ZnCu3 in P63/mmc, Cu and Zn on each other's sites, charge: 0 | ML-DFT-r2SCAN | energy to exchange two nearby atoms: 0.10 eV
GeSi5C6 in P3m1, trigonal, Ni_i defect | an ML model of the study of a defect (r2SCAN+rVV10, against HSE06's band edges) (remark: further charges may be stable) | defect's formation energy in mid-gap, under the growth that favours it: 4.49 eV
RbTl3I4 in Im-3m, cubic, (211) face | ML-r2SCAN+rVV10 | ionization potential: 5.51 eV
GaAs0.0625Sb0.9375/AlAs0.1875Sb0.8125 on Al0.5625Ga0.4375Sb(001) | ML-HSE06 + spin-orbit coupling (remark: this method failed a lab check) | electron barrier from the first layer into the second: 0.46 eV
GaCr4N3 in Cmcm, orthorhombic | ML-DFT-r2SCAN (remark: without LO-TO splitting) | top optical phonon: 650 cm⁻¹
NpFe2Pb2S2O15 in P2_1/c, monoclinic | ML-r2SCAN+U and HSE06 | electronic permittivity: 4.03
Pd with Si in solid solution (550 K) | ML-DFT-r2SCAN | free energy of segregation to grain boundaries: -0.94 eV
Al4Sb3As in P-43m, Mg on Al's site | ML-DFT-HSE06 (remark: further charges may be stable) | transition level above valence band (+1/0): 0.01 eV
Hf0.86Nb0.09Zr0.05Ox glass | ML-DFT-r2SCAN (remark: a learned potential made the glass) | static dielectric constant: 20.1
Hf5Si3/BP (110) interface | ML-DFT-r2SCAN | interface energy: 1.15 J/m²
Ge0.38Se0.29Si0.13Te0.12Ga0.08 glass | an ML model of a learned potential | density: 4.54 g/cm³
CaAl2Se4 in Cccm, orthorhombic, (011) face | ML-DFT-r2SCAN | adsorption energy of OOH by r2SCAN: 3.78 eV
Pm-3m RuAl (100) contact on Fm-3m CdO (100) | ML-r2SCAN+rVV10 with HSE06 band edges (remark: this method failed a lab check) | electron barrier: -1.02 eV
AgMg2AlS4 in I-42m, tetragonal, T/K = 300 | ML-r2SCAN+rVV10 | isotopically pure lattice thermal conductivity: 3.4 W/(m K)
Hf5CuSi3 in P63/mcm, neutral Cu vacancy, Cu-rich | ML-DFT-r2SCAN | defect formation energy: 0.82 eV
B15H9Br2NO3 in P-1, triclinic | ML-r2SCAN+rVV10 | estimated band gap: 3.21 eV
CaZn4S5 in P2/c, monoclinic | ML-r2SCAN+rVV10 | energy of formation: -1.19 eV per atom
Cu4CSi2N7 in P1, Cu and C on each other's sites, charge: 0 | ML-DFT-r2SCAN | energy to exchange two nearby atoms: 1.97 eV
Tl3Cu in contact with a-ZrO2 | ML-DFT-r2SCAN (remark: a learned potential made the glass; this method failed a lab check) | effective work function: 3.92 eV
InAs1−xPx (x = 0.4375)/InxAl1−xP (x = 0.8125) heterojunction, pseudomorphic on InP(001) | ML-HSE06 + spin-orbit coupling (remark: this method failed a lab check) | electron barrier from the first layer into the second: 0.52 eV
GaTi6N3 in P2_1/m, monoclinic, (20-1) face | ML-DFT-r2SCAN | work function: 4.26 eV
SrNbVO6 in P2_1/m, monoclinic | ML-DFT-r2SCAN | bulk modulus: 87 GPa
amorphous Te57B22Zr18W3 | ML-DFT-r2SCAN (remark: a learned potential made the glass) | density: 5.47 g/cm³
As (01-12) contact to HfS2 monolayer | ML-r2SCAN+rVV10 with HSE06 band edges (remark: this method failed a lab check) | electron barrier: 0.25 eV
Ta0.95W0.05Ox glass | ML-r2SCAN+rVV10 (remark: a learned potential made the glass) | Young's modulus: 88 GPa
Ti2Ga3/c-BN (001) interface | ML-DFT-r2SCAN | interface energy: 3.33 J/m²
Na7Nb12O24 in P-1, triclinic, (001) face | ML-DFT-r2SCAN | work function: 2.09 eV
Y2Sc3Co5O15 in P-31m, trigonal, T/K = 300 | ML-DFT-r2SCAN | isotopically pure lattice thermal conductivity: 11.9 W/(m K)
Sc4As2S3 in P-1, triclinic | ML-r2SCAN+rVV10 (remark: without LO-TO splitting) | top optical phonon: 346 cm⁻¹
Ta4MnSi3 in I4/mcm | ML-DFT-r2SCAN | energy of formation: -0.58 eV per atom
SrBa2V2O8 in R-3, rhombohedral, (0001) face, from the bulk band edges | ML-DFT-HSE06 | ionization potential: 5.73 eV
YCu5Ni6Ag2Pt2 in P6_3/mmc, hexagonal | ML-DFT-r2SCAN | plasma frequency: 3.57 eV